These calculated values have been blurred a little, so none is exact

[approximate HSE06 hybrid DFT] monoclinic ZrO2, H_{i}–V_{Zr} center (remark: the host may rearrange around v_Zr–H_i(0); the host may rearrange around v_Zr(-1); v_Zr can rearrange into a lower defect): binding energy (positive if they attract) (v_Zr(-1) + H_i(+1) → v_Zr–H_i(0)) = 1.68 eV
[approximate HSE06 hybrid DFT] HfO2 (Pca21), F on O's site next to La on Hf's site: transition level above valence band (0/-2) = 5.69 eV